Neural-network predictions for known or invented materials.

crystal & method & remark & result \\
\hline
Ga$_{0.1875}$In$_{0.8125}$As/In$_{0.3125}$Al$_{0.25}$Ga$_{0.4375}$As$_{0.8125}$Sb$_{0.1875}$ interface on InP(110) & ML-HSE06 with spin–orbit coupling & this method failed a lab check & ΔE$_v$ (In$_{0.8125}$Ga$_{0.1875}$As relative to In$_{0.3125}$Al$_{0.25}$Ga$_{0.4375}$As$_{0.8125}$Sb$_{0.1875}$) 0.03 eV \\
Al$_{0.4375}$In$_{0.5625}$As/Ga$_{0.5625}$Al$_{0.4375}$As interface on AlAs$_{0.25}$Sb$_{0.75}$(110) & ML-HSE06 with spin–orbit coupling & this method failed a lab check & ΔE$_v$ (In$_{0.5625}$Al$_{0.4375}$As relative to Al$_{0.4375}$Ga$_{0.5625}$As) -0.17 eV \\
GaN/Zn$_{0.875}$Mg$_{0.125}$O interface on GaN(10$\bar{1}$0) & ML-HSE06 with spin–orbit coupling & this method failed a lab check & ΔE$_v$ (GaN relative to Mg$_{0.125}$Zn$_{0.875}$O) 0.04 eV \\
Al$_{0.25}$Ga$_{0.75}$As$_{0.8125}$P$_{0.1875}$/Ga$_{0.4375}$Al$_{0.5625}$P interface on Al$_{0.8125}$Ga$_{0.1875}$P(110) & ML-HSE06 with spin–orbit coupling & this method failed a lab check & ΔE$_v$ (Al$_{0.25}$Ga$_{0.75}$As$_{0.8125}$P$_{0.1875}$ relative to Al$_{0.5625}$Ga$_{0.4375}$P) 0.83 eV \\
Ge$_{0.78125}$Si$_{0.21875}$/Ga$_{0.0625}$In$_{0.9375}$P interface on Si$_{0.75}$Ge$_{0.25}$(001) & ML-HSE06 with spin–orbit coupling & this method failed a lab check & ΔE$_v$ (Si$_{0.21875}$Ge$_{0.78125}$ relative to In$_{0.9375}$Ga$_{0.0625}$P) 0.61 eV \\
Si0.46875Ge0.4375Sn0.09375/GaAs on GaAs(001) & ML-HSE06 with spin–orbit coupling & this method failed a lab check & ΔE$_v$ (Si$_{0.46875}$Ge$_{0.4375}$Sn$_{0.09375}$ relative to GaAs) 0.33 eV \\
Al0.3125Ga0.6875As/In0.3125Al0.25Ga0.4375P on Al0.3125Ga0.6875As(001) & ML-HSE06 with spin–orbit coupling & this method failed a lab check & ΔE$_v$ (Al$_{0.3125}$Ga$_{0.6875}$As relative to In$_{0.3125}$Al$_{0.25}$Ga$_{0.4375}$P) 0.38 eV \\
Al0.75Ga0.25As0.25Sb0.75/In0.0625Al0.1875Ga0.75Sb on CdTe(001) & ML-HSE06 with spin–orbit coupling & this method failed a lab check & ΔE$_v$ (Al$_{0.75}$Ga$_{0.25}$As$_{0.25}$Sb$_{0.75}$ relative to In$_{0.0625}$Al$_{0.1875}$Ga$_{0.75}$Sb) -0.25 eV \\
Al$_{0.1875}$In$_{0.8125}$Sb/Ga$_{0.0625}$In$_{0.9375}$Sb interface on InSb(001) & ML-HSE06 with spin–orbit coupling & this method failed a lab check & ΔE$_v$ (In$_{0.8125}$Al$_{0.1875}$Sb relative to In$_{0.9375}$Ga$_{0.0625}$Sb) -0.06 eV \\
GaSb$_{0.4375}$As$_{0.5625}$/InP$_{0.5625}$As$_{0.4375}$ interface on InP(001) & ML-HSE06 with spin–orbit coupling & this method failed a lab check & ΔE$_v$ (GaAs$_{0.5625}$Sb$_{0.4375}$ relative to InAs$_{0.4375}$P$_{0.5625}$) 0.51 eV \\
Ge$_{0.96875}$Si$_{0.03125}$/GaSb$_{0.5}$P$_{0.5}$ interface on Si$_{0.90625}$Ge$_{0.09375}$(001) & ML-HSE06 with spin–orbit coupling & this method failed a lab check & ΔE$_v$ (Si$_{0.03125}$Ge$_{0.96875}$ relative to GaP$_{0.5}$Sb$_{0.5}$) 0.15 eV \\
In$_{0.1875}$Ga$_{0.8125}$As$_{0.3125}$Sb$_{0.6875}$/In$_{0.25}$Al$_{0.1875}$Ga$_{0.5625}$As interface on In$_{0.875}$Al$_{0.125}$As(001) & ML-HSE06 with spin–orbit coupling & this method failed a lab check & ΔE$_v$ (In$_{0.1875}$Ga$_{0.8125}$As$_{0.3125}$Sb$_{0.6875}$ relative to In$_{0.25}$Al$_{0.1875}$Ga$_{0.5625}$As) 0.38 eV \\
MgTe$_{0.4375}$S$_{0.5625}$/InP$_{0.5625}$As$_{0.4375}$ interface on InP(001) & ML-HSE06 with spin–orbit coupling & this method failed a lab check & ΔE$_v$ (MgS$_{0.5625}$Te$_{0.4375}$ relative to InAs$_{0.4375}$P$_{0.5625}$) -0.66 eV \\
Cd$_{0.75}$Hg$_{0.25}$Te/CdTe interface on CdS$_{0.1875}$Te$_{0.8125}$(001) & ML-HSE06 with spin–orbit coupling & this method failed a lab check & ΔE$_v$ (Hg$_{0.25}$Cd$_{0.75}$Te relative to CdTe) 0.14 eV \\
InAs0.625P0.375/In0.4375Al0.5625As0.4375P0.5625 on InP(110) & ML-HSE06 with spin–orbit coupling & this method failed a lab check & ΔE$_v$ (InAs$_{0.625}$P$_{0.375}$ relative to In$_{0.4375}$Al$_{0.5625}$As$_{0.4375}$P$_{0.5625}$) 0.40 eV \\
Al$_{0.0625}$Ga$_{0.9375}$As$_{0.375}$P$_{0.625}$/Ga$_{0.5}$Al$_{0.5}$P interface on GaAs(001) & ML-HSE06 with spin–orbit coupling & this method failed a lab check & ΔE$_v$ (Al$_{0.0625}$Ga$_{0.9375}$As$_{0.375}$P$_{0.625}$ relative to Al$_{0.5}$Ga$_{0.5}$P) 0.39 eV \\